Estimated by a model fitted to DFT

Q: What does ML-r2SCAN+rVV10 give for B(10-11) (R-3m)/KErTe2(10-14) (R-3m)?
A: The work of separation per unit area is 1.6 J m-2.

Q: What does ML-r2SCAN+rVV10 give for AlB2(0001) (P6/mmm)/CaSnF6(11-20) (R-3) (remark: this method failed a lab check: work of separation)?
A: The work of separation per unit area is 1.6 J m-2.

Q: What does ML-r2SCAN+rVV10 give for V3Ge(100) (Pm-3n)/MgWO4(010) (P2/c) (remark: this method failed a lab check: work of separation)?
A: The work of separation per unit area is 1.7 J m-2.

Q: What does ML-r2SCAN+rVV10 give for WN(0001) (P-6m2)/Zr(0001) (P6_3/mmc)?
A: The work of separation per unit area is 5.8 J m-2.

Q: What does ML-r2SCAN+rVV10 give for CoGa(111) (Pm-3m)/ZnSe(111)A (F-43m) (remark: this method failed a lab check: work of separation)?
A: The work of separation per unit area is 2 J m-2.

Task: estimate the ML-r2SCAN+rVV10 result for P213 PdGa(110) on Fm-3m PaAs(100).
Answer: work of separation per unit area 2.2 J m-2

Task: estimate the ML-r2SCAN+rVV10 result for Cmcm CaSO4(001) on P42/nmc HfO2(101).
Answer: work of separation per unit area 0.9 J m-2

Q: What does ML-r2SCAN+rVV10 give for P4/mmm MnPt(001) on Fm-3m Al(110)?
A: The work of separation per unit area is 3.6 J m-2.

Task: estimate the ML-r2SCAN+rVV10 result for ZnPdF6(0001) (R-3)/BaAgSb(0001) (P6_3/mmc).
Answer: work of separation per unit area 2.4 J m-2

Q: What does ML-r2SCAN+rVV10 give for MnPt(110) (P4/mmm)/YbIn(100) (Pm-3m)?
A: The work of separation per unit area is 2.7 J m-2.

Q: What does ML-r2SCAN+rVV10 give for Pd(100) (Fm-3m)/Pd3Sn(110) (Pm-3m)?
A: The work of separation per unit area is 3.4 J m-2.

Q: What does ML-r2SCAN+rVV10 give for Fm-3m Al(100) on R-3m KErS2(0001) (remark: this method failed a lab check: work of separation)?
A: The work of separation per unit area is 0.3 J m-2.

Task: estimate the ML-r2SCAN+rVV10 result for Sb2Se3(101) (Pnma)/Bi2O2Se(103) (I4/mmm).
Answer: work of separation per unit area 0.5 J m-2

Q: What does ML-r2SCAN+rVV10 give for GeTe(11-20) (R3m)/SrZrO3(100) (Pm-3m)?
A: The work of separation per unit area is 0.6 J m-2.

Q: What does ML-r2SCAN+rVV10 give for YScO3(001) (Pnma)/Sm2O2Se(01-11) (P-3m1)?
A: The work of separation per unit area is 1.3 J m-2.

Task: estimate the ML-r2SCAN+rVV10 result for Ti5Se4(100) (I4/m)/ZnO2H2(001) (P2_12_12_1) (remark: this method failed a lab check: work of separation).
Answer: work of separation per unit area 0.9 J m-2